Machine-learning estimates, not calculations

hexagonal Ta2GaC(0001) grown on cubic V3Si(111)
functional: surrogate r2SCAN+rVV10
work of interfacial separation: 4.6 J/m2

CrB-type NiB(010) grown on cubic SrSe(100)
functional: surrogate r2SCAN+rVV10
remark: this method failed a lab check: work of separation
work of interfacial separation: 0.8 J/m2

P-3m1 TiSe2(0001) on P3112 V6C5(0001)
functional: surrogate r2SCAN+rVV10
work of interfacial separation: 0.7 J/m2

Pm-3m PaIr3(110) on P63mc ZnS(10-10)
functional: surrogate r2SCAN+rVV10
remark: this method failed a lab check: work of separation
work of interfacial separation: 2 J/m2

I4/mmm Ba2SnO4(001) on I41/a BaWO4(001)
functional: surrogate r2SCAN+rVV10
work of interfacial separation: 0.6 J/m2

cubic ZnSe(110) grown on cubic InP(110)
functional: surrogate r2SCAN+rVV10
work of interfacial separation: 1.4 J/m2

trigonal Te(10-10) grown on rhombohedral RbHoO2(10-14)
functional: surrogate r2SCAN+rVV10
work of interfacial separation: 0.4 J/m2

I4/mmm TiAl3(001) on P63/mmc Nd(0001)
functional: surrogate r2SCAN+rVV10
work of interfacial separation: 2.6 J/m2

antifluorite Ir2P(111) grown on 1T-PdTe2(0001)
functional: surrogate r2SCAN+rVV10
work of interfacial separation: 2.2 J/m2

I4/mcm Ta5Si3(110) on P6/mmm ThNi2(10-11)
functional: surrogate r2SCAN+rVV10
work of interfacial separation: 3.8 J/m2

Fm-3m TaN(100) on Cmcm VB(010)
functional: surrogate r2SCAN+rVV10
work of interfacial separation: 6 J/m2

tetragonal TiGa3(112) grown on hexagonal ZnO(10-10)
functional: surrogate r2SCAN+rVV10
remark: this method failed a lab check: work of separation
work of interfacial separation: 1.7 J/m2